Neural-network predictions for real and hypothetical materials

formula & symmetry & method & shear modulus [GPa] \\
\hline
Cu2Mg3NiV4O16 & C2/m, monoclinic & ML-r2SCAN+U & 57 \\
Ni2BaIn2 & I4/mmm, tetragonal & ML-r2SCAN meta-GGA & 20.8 \\
Co2PdTa4Se12 & C2/m & ML-r2SCAN+rVV10 & 21.5 \\
CdNiAs2O7 & P21/c & ML-r2SCAN+U & 42.9 \\
Li3Ti2Al3Sn2Se12 & P-43m, cubic & ML-DFT-LDA & 9.9 \\
La2Rh4In3As & P4mm & ML-r2SCAN meta-GGA & 30.7 \\
SrMgAg6 & Pmm2, orthorhombic & ML-r2SCAN meta-GGA & 20.0 \\
Zn4Hg8TeSe2S9 & I-4 & ML-r2SCAN meta-GGA & 18.9 \\
Zr2Ir3Ga9 & Cmcm, orthorhombic & ML-r2SCAN meta-GGA & 84 \\
Hg2GeS2 & P-4m2, tetragonal & ML-r2SCAN+rVV10 & 9.0 \\
Lu2MnC2 & C2/m & ML-r2SCAN meta-GGA & 77 \\
ZrW2 & P-3m1, trigonal & ML-r2SCAN meta-GGA & 77 \\
Dy9S8F11 & Imm2, orthorhombic & ML-r2SCAN+rVV10 & 59 \\
Ba2CoTi2O7 & P-421m, tetragonal & ML-r2SCAN meta-GGA & 35.0 \\
Zr4GeSi3 & Pm, monoclinic & ML-r2SCAN meta-GGA & 94 \\
La2Ag3Zn & Cm, monoclinic & ML-r2SCAN meta-GGA & 15.3 \\
K9La6Y4AlSe21 & P-1 & ML-r2SCAN+rVV10 & 20.7 \\
Pb2MnV2O8(OH) & P21/m, monoclinic & ML-r2SCAN+U & 30.4 \\
YScPdCu & F-43m, cubic & ML-r2SCAN meta-GGA & 32.0 \\
La3Ir2In4 & C2/m & ML-r2SCAN meta-GGA & 27.2 \\
In2SnBi & P4mm, tetragonal & ML-r2SCAN meta-GGA & 9.4 \\
Ca7PtSn16O32 & P1, triclinic & ML-r2SCAN meta-GGA & 37.3 \\
Sm2Co5B4 & Fmmm & ML-r2SCAN meta-GGA & 111 \\
AgMnIrO6 & P-31c, trigonal & ML-r2SCAN+U & 36.8 \\
Pb2Te3 & P-31m, trigonal & ML-r2SCAN+rVV10 & 10.4 \\
C14H6Ag2Pa2NiSe10 & P-1, triclinic & ML-r2SCAN+rVV10 & 10.1 \\
TeB3O6 & Pnma, orthorhombic & ML-r2SCAN meta-GGA & 20.3 \\
CsEuMn2SnO7 & P-31m, trigonal & ML-r2SCAN+U & 30.8 \\
Li3La6Sb2P & P42/mmc, tetragonal & ML-r2SCAN meta-GGA & 26.1 \\
AuPt7Ge8As12P4 & P1, triclinic & ML-r2SCAN meta-GGA & 68 \\
Ba6Mg3V2Ga6Pt3 & C2/m, monoclinic & ML-r2SCAN+rVV10 & 18.7 \\
MnPd6Ge & P4/mmm, tetragonal & ML-r2SCAN meta-GGA & 46.1 \\